Within ML-r2SCAN+rVV10 with HSE06 band edges, Ti₂AlC(0001) (P6₃/mmc) on top of BaTiF₆(101̄0) (R3̄m) (remark: this method failed a lab check) is found to have an electron barrier height of 0.51 eV. TaN(100) (Fm3̄m) on top of CrSBr(001) (Pmmn) was studied in ML-r2SCAN+rVV10 with HSE06 band edges (remark: this method failed a lab check), where its electron barrier height equals 0.36 eV. Hf₂Si(101) (I4/mcm) on top of Sb₂Se₃(100) (Pnma) was studied in ML-r2SCAN+rVV10 with HSE06 band edges (remark: this method failed a lab check), where its electron barrier height equals 0.52 eV. Within ML-r2SCAN+rVV10 with HSE06 band edges, P41212 Ti5Si4(001) on Pm-3m BaSnO3(110), fit 3 (remark: this method failed a lab check) is found to have an electron barrier height of -0.67 eV. Pm-3m Sc3InN(111) on Cc Cu2GeSe3(010) was studied in ML-r2SCAN+rVV10 with HSE06 band edges (remark: this method failed a lab check), where its electron barrier height equals -0.15 eV. Rh(100) (Fm3̄m) on top of ZrO₂(100) (P4₂/nmc), lattice match 4 was studied in ML-r2SCAN+rVV10 with HSE06 band edges (remark: this method failed a lab check), where its electron barrier height equals 2.28 eV. P21/m TaSe3(10-1) on Cc Ga2Se3(010) was studied in ML-r2SCAN+rVV10 with HSE06 band edges (remark: this method failed a lab check), where its electron barrier height equals 1.43 eV. TaNi₃(010) (Pmmn) on top of HfZrO₄(110) (P1̄) [baddeleyite (110)] was studied in ML-r2SCAN+rVV10 with HSE06 band edges (remark: this method failed a lab check), where its electron barrier height equals 1.42 eV. Ni₃Se₂(101̄1) (R32) on top of ZrO₂(111) (P2₁/c) was studied in ML-r2SCAN+rVV10 with HSE06 band edges (remark: this method failed a lab check), where its electron barrier height equals 1.60 eV. RuAl(111) (Pm3̄m) on top of MoSe₂(0001) (P6₃/mmc) was studied in ML-r2SCAN+rVV10 with HSE06 band edges (remark: this method failed a lab check), where its electron barrier height equals 0.57 eV. Within ML-r2SCAN+rVV10 with HSE06 band edges, P63/mmc WB2(0001) on P63mc InN(11-20) (remark: this method failed a lab check) is found to have an electron barrier height of -0.86 eV. Within ML-r2SCAN+rVV10 with HSE06 band edges, W(111) (Pm3̄n) on top of CuPN₂(101) (I4̄2d) (remark: this method failed a lab check) is found to have an electron barrier height of 1.79 eV. Within ML-r2SCAN+rVV10 with HSE06 band edges, I41/amd YSi2(001) on Imma MgB7(001) (remark: this method failed a lab check) is found to have an electron barrier height of 0.68 eV. Within ML-r2SCAN+rVV10 with HSE06 band edges, P213 CoSi(111) on I41/amd Mg2NF(001) (remark: this method failed a lab check) is found to have an electron barrier height of 1.53 eV. Cu₃Sn(021) (Pmmn) on top of ScTaO₄(110) (P2/c) was studied in ML-r2SCAN+rVV10 with HSE06 band edges (remark: this method failed a lab check), where its electron barrier height equals 1.82 eV. Nb₃Al₂C(110) (P4₁32) on top of ZnSnF₆(011̄2) (R3̄) was studied in ML-r2SCAN+rVV10 with HSE06 band edges (remark: this method failed a lab check), where its electron barrier height equals 0.33 eV. Within ML-r2SCAN+rVV10 with HSE06 band edges, Ag₂F(101̄0) (P3̄m1) on top of AlAs(111)A (F4̄3m), lattice match 2 (remark: this method failed a lab check) is found to have an electron barrier height of 1.48 eV. Pt₂Si(101) (I4/mmm) on top of BiVO₄(001) (Pbcn) was studied in ML-r2SCAN+rVV10 with HSE06 band edges (remark: this method failed a lab check), where its electron barrier height equals 0.57 eV. Within ML-r2SCAN+rVV10 with HSE06 band edges, P63/mmc Zn(0001) on Ibam Ba2ZnSb2(010) (remark: this method failed a lab check) is found to have an electron barrier height of 0.29 eV. NiAs(101̄0) (P6₃/mmc) on top of Cu₂ZnGeTe₄(001) (I4̄) was studied in ML-r2SCAN+rVV10 with HSE06 band edges (remark: this method failed a lab check), where its electron barrier height equals 0.16 eV. Within ML-r2SCAN+rVV10 with HSE06 band edges, Ti(101̄1) (P6₃/mmc) on top of BaSiN₂(010) (Cmce) (remark: this method failed a lab check) is found to have an electron barrier height of 1.97 eV. Ta(111) (Im3̄m) on top of Ca₂Pt₃O₈(0001) (R3̄m) was studied in ML-r2SCAN+rVV10 with HSE06 band edges (remark: this method failed a lab check), where its electron barrier height equals 1.23 eV. Within ML-r2SCAN+rVV10 with HSE06 band edges, P4/mmm FePt(100) on I-42d CaGeN2(100) (remark: this method failed a lab check) is found to have an electron barrier height of 2.35 eV. Zr₅Al₃C(101̄0) (P6₃/mcm) on top of Ca₃SiO(100) (Pnma) was studied in ML-r2SCAN+rVV10 with HSE06 band edges (remark: this method failed a lab check), where its electron barrier height equals 0.55 eV. Within ML-r2SCAN+rVV10 with HSE06 band edges, Pbcn W2C(010) on P63/mmc InSe(0001) (remark: this method failed a lab check) is found to have an electron barrier height of 0.41 eV. Au(100) (Fm3̄m) on top of GaN(101̄0) (P6₃mc) was studied in ML-r2SCAN+rVV10 with HSE06 band edges (remark: this method failed a lab check), where its electron barrier height equals 1.53 eV. TaC(100) (Fm3̄m) on top of Si₃Ge(110) (P4̄m2) [diamond structure (100)] was studied in ML-r2SCAN+rVV10 with HSE06 band edges (remark: this method failed a lab check), where its electron barrier height equals 0.56 eV. Within ML-r2SCAN+rVV10 with HSE06 band edges, Cr₂AlC(0001) (P6₃/mmc) on top of KErS₂(101̄4) (R3̄m) (remark: this method failed a lab check; 4f levels left out) is found to have an electron barrier height of 0.49 eV. Within ML-r2SCAN+rVV10 with HSE06 band edges, Ti₂AlC(0001) (P6₃/mmc) on top of AgGaSe₂(101) (I4̄2d) (remark: this method failed a lab check) is found to have an electron barrier height of 0.22 eV. Ni₃P(110) (I4̄) on top of La₂Hf₂O₇(110) (Fd3̄m) was studied in ML-r2SCAN+rVV10 with HSE06 band edges (remark: this method failed a lab check), where its electron barrier height equals 2.54 eV. Within ML-r2SCAN+rVV10 with HSE06 band edges, TmTl(100) (Pm3̄m) on top of SrMg₂Bi₂(0001) (P3̄m1) (remark: this method failed a lab check; 4f levels left out) is found to have an electron barrier height of 0.19 eV. Within ML-r2SCAN+rVV10 with HSE06 band edges, V₃Sn(111) (Pm3̄n) on top of Y₂SiO₅(101̄) (C2/c) (remark: this method failed a lab check) is found to have an electron barrier height of 1.73 eV.